Surrogate-model predictions for real and hypothetical materials:

Fm-3m Pt(100) on P4/nmm BaClF(001); ML-r²SCAN+rVV10 (remark: this method failed a lab check); work of separation: 0.67 J/m²
amorphous BaO-SiO2-Ta2O5-HfO2 (molar ratio 46.4:27.6:10.5:15.5); ML-r2SCAN meta-GGA (remark: a learned potential made the glass); static dielectric constant: 12.5
a-Hf0.9Ti0.1O2/single-layer MoSe2 stack; ML-r²SCAN with hybrid band edges (remark: a learned potential made the glass; this method failed a lab check); electron barrier: 1.52 eV
monoclinic ordered Cs1.5Na0.5NpS3 [C2/m], cesium vacancy; ML-r²SCAN+rVV10 with HSE06 band edges (remark: further charges may be stable); transition level above valence band (0/-1): 0.71 eV
In0.125Al0.8125Ga0.0625N–ZnO heterointerface grown on In0.1875Ga0.8125N(0001); ML-HSE06 + SOC (remark: this method failed a lab check); electron barrier from the first layer into the second: -0.93 eV
triclinic BaBi22TcAs8Se24 [P1]; ML-r²SCAN+rVV10; energy of formation: -0.34 eV per atom
NiZn/Si (001) interface, with Ag segregated at the interface; ML-r²SCAN with HSE06 band edges (remark: this method failed a lab check); electron barrier: 0.50 eV
orthorhombic Ce3Mg3Cu7Si3Pd4 [Cmmm]; ML-r2SCAN meta-GGA; predicted band gap: 0.00 eV